Output of a DFT surrogate:

[ML-r²SCAN] Rh2Ge/Ga2AsP (001) metal-semiconductor junction: γ_int = 0.7 J m-2
[ML-r2SCAN with HSE06 band edges] Ag2ScInO4 (space group P-3m1), interstitial H (remark: further charges may be stable): trap level Et − Ev (+/0) = 2.1 eV
[ML-r²SCAN] C6H16N2O6P2Pb (space group C2/c): ε(0) = 7
[ML-r2SCAN+rVV10] trigonal SiTe2 (01-11) on cubic PbSe (110) (remark: this method failed a lab check): work of separation (WoS) = 0.3 J m-2